Calculated results with some random noise added

formula; symmetry; case; theory; remark; result
TiO2; I41/amd; Sn_Ti with a neighbouring V_Ti [-4], anatase; approximate r2SCAN; The r2SCAN search in 96 sites also met a path whose top is at only about 2.1 eV; migration barrier (in all three dimensions) 2.3 eV
monoclinic HfO2; -; S at an O site paired with Ta on the Hf site; approximate HSE06; a level of S_O–Ta_Hf may be missing; Fermi-level-dependent binding energy at mid-gap -0.13 eV